Output of a DFT surrogate for known or invented materials (not calculations)

With ML-DD-RSH-CAM, we obtain for a cobalt-on-aluminum substitution in triclinic ordered Ga$_{1.75}$Al$_{0.25}$O$_{3}$ (P$\bar{1}$) (remark: further charges may be stable) a (0/-) acceptor level above the valence band of 3.28 eV.